Calculated results with some random noise added

Task: estimate the approximate HSE06 result for a pair made of a W dopant on a Hf site and a H interstitial defect (W_Hf–H_i) in monoclinic HfZrO4 (hafnium zirconate) (Pc) (chemically ordered alloy).
Answer: transition level below conduction band (+2/+1) 2.45 eV

Task: estimate the approximate HSE06 result for W on Hf's site in monoclinic HfO2 (P21/c).
Answer: transition level above valence band (0/-1) 4.75 eV

Q: What does approximate r2SCAN give for interstitial Mg (Mg_i) diffusion in α-quartz silicon dioxide (doubly positive)?
A: The migration barrier (along [0 0 1]) is 0.17 eV.

Task: estimate the approximate HSE06 result for a pair made of a C-on-Si antisite and a Cl dopant on a C site (CSi–ClC) in 4H-carborundum (remark: C_Si–Cl_C can rearrange into a lower defect).
Answer: binding energy (positive if they attract) (C_Si(0) + Cl_C(0) → C_Si–Cl_C(0)) 2.87 eV

Q: What does approximate r2SCAN give for interstitial W (W_i) diffusion in wurtzite gallium(III) nitride (doubly positive, unpaired electrons: 2)?
A: The migration barrier (within the (0 0 1) plane) is 1.06 eV.

Q: What does approximate HSE06 give for Al migration by the vacancy mechanism in Si (Fd-3m) (diamond-cubic, on Si's site, paired with a vacancy of Si, charge 0, unpaired electrons: 1)?
A: The migration barrier (in all three dimensions) is 1.53 eV.

Q: What does approximate HSE06 give for a pair made of a Ga dopant on an Al site and a H interstitial defect (Ga_Al–H_i) in wurtzite aluminium nitride?
A: The binding energy (positive if they attract) (Ga_Al(0) + H_i(-1) → Ga_Al–H_i(-1)) is 0.28 eV.

Q: What does approximate r2SCAN give for interstitial Ru (Ru_i) diffusion in zinc-blende boron nitride (doubly positive)?
A: The migration barrier (in all three dimensions) is 3.55 eV.